Estimates from a network trained on simulations for real and hypothetical materials (not simulated directly):

ML-r2SCAN+rVV10 with HSE06 band edges run on magnesium germanium arsenide (001) [I-42d] covered by niobium nitride (10-11) [P-6m2] (remark: this method failed a lab check) finished: n-type barrier height = 0.9 eV
ML-DD-r2SCANH with spin-orbit coupling run on cubic Sr24Sn3GeO32 in Pm-3m finished: estimated bandgap = 4.7 eV
ML-r2SCAN+rVV10 run on Ag(001) on B-ended Ta2B(001) (CuAl2 structure) (remark: this method failed a lab check) finished: ideal work of separation (W_sep) = 2.6 J/m^2
ML-r2SCAN+rVV10 run on amorphous In70Sn19Zn11 oxide (remark: a learned potential made the glass) finished: formation energy per atom (E_form) = -1.8 eV atom⁻¹
ML-r2SCAN+rVV10 on a learned potential's paths run on orthorhombic Sc6BiP4 in Cmcm, phosphorus vacancy (V_P) diffusion, ion charge: 2, path: the easiest finished: migration energy ΔE_m = 2.3 eV
ML-r2SCAN+rVV10 run on Bi0.86Ca0.08Ta0.06O1.52 glass (remark: a learned potential made the glass) finished: Young's modulus E = 44 GPa
ML-r2SCAN+rVV10 run on Ga2O3-BaO glass (40.8 mol% Ga2O3, balance BaO) (remark: a learned potential made the glass) finished: Young's modulus E = 58 GPa
ML-DFT (r2SCAN) run on Ce3Gd2In5B5 in I41/amd finished: bulk modulus B_0 = 76 GPa
ML-r2SCAN+rVV10 run on rhombohedral Bi in R-3m, isolated Mg solute atom finished: ΔH_sol (elemental solute reference) = 0.4 eV
ML-r2SCAN+rVV10 run on orthorhombic RaHfN2 in Cmce finished: hole mass = 1.0 mₑ
ML-DFT (r2SCAN) run on face-centered cubic Rh, isolated Mg solute atom finished: ΔH_sol (elemental solute reference) = -0.8 eV
ML-DFT (r2SCAN) run on Zr0.73Hf0.27OxNy glass (N/(N+O) = 0.19) (remark: a learned potential made the glass) finished: zero-frequency dielectric constant = 25